Values estimated by a neural network for real and hypothetical materials (not first-principles results)

## tetragonal Cs₂TeBr₄Cl₂ in I4/mmm
ML-HSE results
electronic permittivity: 3.78

## C dissolved in Ru at 500 K
ML-r²SCAN results
free energy of segregation to grain boundaries: -1.09 eV

## rhombohedral CuPbAsSe in R3m, neutral V_Pb, lead-rich environment
ML-r²SCAN results
formation energy: 1.19 eV

## Zr₅P₂Te₄ homobilayer
ML-r²SCAN+rVV10 results
remark: this method failed a lab check
work of separation: 0.381 J/m²

## Ru in P63/mmc, dilute Se solute
ML-r²SCAN results
heat of solution from its element: 1.92 eV

## Mg3Zn2In2 in C2/m
ML-r²SCAN results
resistivity at 300 K: 11.1 μΩ cm

## LiHfZr4Nb3N10 in C2/m, (101) surface
ML-r²SCAN results
surface energy: 1.39 J/m2

## tetragonal Sr₂MgCu₃Mo₆N₉ in P4/mmm
ML-r²SCAN+rVV10 results
shear modulus: 92 GPa

## Au(111)/YOF(0001) stack
ML-r²SCAN+rVV10 with HSE06 band edges results
electron barrier: 4.05 eV

## TbAs(100) on an AgAlTe₂(110) substrate, lattice match 3
ML-r²SCAN+rVV10 with HSE06 band edges results
remark: this method failed a lab check; 4f levels left out
electron barrier: 1.25 eV

## rhombohedral LiSr₃TaO₆ in R3̄c
ML-r²SCAN results
electron effective mass: 1.23 m_e

## monoclinic YYbO₄ in C2/c, paired Yb-on-Y and Y-on-Yb antisites, charge: 0
ML-r²SCAN results
energy to exchange two nearby atoms: 0.35 eV

## tetragonal Ho₂SnS in I4₁/amd, (100) surface
ML-r²SCAN results
work function: 3.78 eV

## a-(Al₂O₃)₀.₃₈₉(SiO₂)₀.₅₂₈(TiO₂)₀.₀₈₃
an ML model of a learned potential results
density: 2.60 g/cm³

## V in I-43m, dilute La solute
ML-r²SCAN results
heat of solution from its element: 3.42 eV

## Cu(100) on V₃B₄(112)
ML-r²SCAN+rVV10 results
remark: this method failed a lab check
work of separation: 3.65 J/m²

## hexagonal YN in P6₃mc, Sc_Y
ML-DD-RSH-CAM results
remark: further charges may be stable
transition level above valence band (0/-1): 3.58 eV

## junction between β-Al₀.₇₅In₀.₂₅GaO₃ and β-Al₁.₅In₀.₅O₃, strained to β-Al₁.₂₅Ga₀.₇₅O₃ (010)
an ML model of a dielectric-dependent hybrid+SOC results
remark: this method failed a lab check
hole barrier from the first layer into the second: 0.27 eV

## Sn(100)/Si-terminated La₂SiO₅(010) stack
ML-r²SCAN+rVV10 with HSE06 band edges results
electron barrier: 2.24 eV

## junction between β-AlIn₀.₂₅Ga₀.₇₅O₃ and β-In₀.₂₅Ga₁.₇₅O₃, strained to β-Al₀.₅In₀.₅GaO₃ (010)
an ML model of a dielectric-dependent hybrid+SOC results
remark: this method failed a lab check
hole barrier from the first layer into the second: -0.05 eV

## a-Si₆₇Sb₃₃ (at.%)
ML-r²SCAN+rVV10 results
remark: a learned potential made the glass
density: 4.23 g/cm³

## Zr5Si2As2 in Cmce
ML-r²SCAN results
shear modulus: 68 GPa

## tetragonal CsRbTa₄O₁₀F₂ in I4̄m2
ML-r²SCAN results
predicted band gap: 3.76 eV

## diamond(110)/Mg₂La interface
ML-r²SCAN with HSE06 band edges results
remark: this method failed a lab check
electron barrier: 4.18 eV